Throughout this document, values are a machine-learned model's estimates of what the named functional would produce, not calculations or measurements. Some random noise has been added.

Modelling the Ta-on-Si substitution immediately neighbouring substitutional F on the Ge site in SiGe with ML-HSE06, one finds that the neutral binding energy (referenced to the two isolated neutral defects, positive if pairing is favoured) is 2.44 eV.
ML-HSE06 puts the neutral-state binding energy for a pair of adjacent defects in SiGe, ordered as zinc blende (the real alloy is random) comprising Mg on the Si sublattice and La on the Si sublattice at 0.6 eV.
Applied to an extra Ti atom between lattice sites immediately neighbouring substitutional Fe on the Si site in silicon, ML-HSE06 gives the defect binding energy (pair and separate parts all uncharged, positive means bound) as about 2.38 eV.
Using ML-HSE06, we find that the neutral-pair binding energy (positive when the pair is more stable than its separate neutral parts) for the 1NN complex of As on the Ge sublattice with P at a site normally held by Ge in Ge (Fd-3m) is 0.4 eV.
The ML-HSE06 number for the pair stabilization energy (energy saved by combining two neutral defects into a neutral complex) of the B interstitial next to substitutional Pd on the Si site in Si is about 3.71 eV.
For one Sc atom in place of a host Ge atom next to Mn at a site normally held by Ge in SiGe, ordered as zinc blende (the real alloy is random), we find the ML-HSE06 pair dissociation energy (energy needed to split the neutral pair into isolated neutral defects) to be 1.03 eV.
We report the ML-HSE06 binding energy (energy released when two neutral defects form a neutral pair) for C substituting for Ge and the Cd_Ge substitutional defect side by side in germanium as about 0.9 eV.
For reference, the ML-HSE06 pairwise binding energy for a defect pair in silicon with Ni at an interstitial site next to one Zr atom in an interstitial position (remark: all defects neutral) is 1.2 eV.
ML-HSE06 pair binding energy for H at an interstitial site as a nearest neighbour of a single Bi atom replacing Ge in SiGe, ordered as zinc blende (the real alloy is random) (remark: all defects neutral): 0.44 eV.
